Calculated results with some random noise added

Formula & Symmetry & System & Method & Remark & Result \\
\hline
GaSb-I & - & gallium monovacancy adjacent to silicon incorporated on the antimony sublattice & approximate HSE06 & Si_Sb–v_Ga can rearrange into a lower defect & binding energy (positive if they attract) (Si_Sb(-1) + v_Ga(-1) → Si_Sb–v_Ga(-2)) -0.51 eV \\
wurtzite ZnO & - & gallium incorporated on the zinc sublattice adjacent to fluorine incorporated on the oxygen sublattice & approximate HSE06 & - & binding energy (positive if they attract) (between neutral defects) -1.58 eV \\
monoclinic HfO$_2$ & - & titanium incorporated on the hafnium sublattice adjacent to indium incorporated on the hafnium sublattice & approximate HSE06 & - & binding energy (positive if they attract) (In_Hf(0) + Ti_Hf(0) → In_Hf–Ti_Hf(0)) 0.17 eV \\
hexagonal La$_2$O$_3$ & - & zirconium incorporated on the lanthanum sublattice adjacent to fluorine incorporated on the oxygen sublattice & approximate HSE06 & - & binding energy (positive if they attract) (F_O(+1) + Zr_La(+1) → F_O–Zr_La(+2)) -0.37 eV \\
theta-Al$_2$O$_3$ & C2/m & interstitial hydrogen adjacent to fluorine incorporated on the oxygen sublattice & approximate HSE06 & - & binding energy (positive if they attract) (F_O(+1) + H_i(-1) → F_O–H_i(0)) 1.28 eV \\
α-quartz GeO$_2$ & - & germanium monovacancy adjacent to silicon incorporated on the germanium sublattice & approximate HSE06 & the host may rearrange around Si_Ge–v_Ge(-2); Si_Ge–v_Ge can rearrange into a lower defect; v_Ge can rearrange into a lower defect & binding energy (positive if they attract) (Si_Ge(0) + v_Ge(-2) → Si_Ge–v_Ge(-2)) -0.32 eV \\
β-Ga$_2$O$_3$ & - & tin incorporated on the gallium sublattice adjacent to silicon incorporated on the gallium sublattice & approximate HSE06 & - & binding energy (positive if they attract) (Si_Ga(+1) + Sn_Ga(+1) → Si_Ga–Sn_Ga(+2)) -0.03 eV \\
zinc-blende SiGe & F-43m & C on Si's site next to interstitial H, an ordered alloy & approximate HSE06 & C_Si–H_i(+1) can rearrange into a lower defect; C_Si–H_i can rearrange into a lower defect; C_Si(0) can rearrange into a lower defect & binding energy (positive if they attract) (C_Si(0) + H_i(+1) → C_Si–H_i(+1)) 0.95 eV \\